Neural-network predictions for known or invented materials (not simulated directly).

- CaS$_4$Tl$_2$ (space group #57): ML-r2SCAN shifted to the HSE06 gap birefringence Δn at 589 nm 0.35